Machine-learning estimates for known or invented materials

ordered Ca0.5Sr0.5AuPt3Si (P6/mmm)
functional: ML-r2SCAN
lowest volume plasmon energy E_p: 13.4 eV